None of the values below was calculated or measured; each is a machine-learned estimate of what the named method would yield. Some random noise has been added.

Using ML-predicted HSE06, we find that the binding energy (positive if they attract) (between neutral defects) for Zr on Si's site next to interstitial O in zinc-blende SiGe (F-43m, an ordered alloy) is 1.6 eV.
For the C49-TiSi2/SiGe(110) heterointerface hosting one gallium atom in place of a host Si atom (remark: an idealized interface), the ML-predicted r2SCAN bulk-to-interface segregation energy is -0.3 eV.
The table lists the ML-predicted r2SCAN interfacial segregation energy for selenium substituting for Si placed at the Hf5Ge3 (Mn5Si3 type)-on-Si(111) interface (remark: an idealized interface) as -2.50 eV.
The ML-predicted HSE06 prediction for the complex binding energy (neutral defects, > 0 is attractive) of the O self-interstitial complexed with Au at the Sr position in tetragonal strontium titanate is 0.7 eV.
The table lists the ML-predicted HSE06 binding energy (isolated defects minus complex) for neutral pair from neutral constituents for the complex formed by a vacancy on the selenium sublattice and the gold interstitial in 2H-WSe₂ as 2.6 eV.
The table lists the ML-predicted HSE06 sequential binding energy (energy with which the preformed neutral cluster holds one further neutral interstitial) for the vacancy-centred SV cluster in diamond cubic Si after capturing one nitrogen atom in an interstitial position as 4.19 eV.
Density functional theory with ML-predicted r2SCAN+rVV10 puts the relaxed interfacial work of separation for Na(110) bonded to N-terminated ε-TaN-structured TaN(11-21) with hydrogen impurities at 2.9e14 cm⁻² in between (remark: this method has passed no lab check, and failed one on pairs that react) at about 1.2 J/m^2.
Q: What is the ML-predicted HSE06 pair dissociation energy (energy needed to split the neutral pair into isolated neutral defects) for a complex of an extra sodium atom on the monolayer and one phosphorus atom in place of a host Mo atom at nearest-neighbour separation in monolayer MoTe2? A: 1.4 eV.
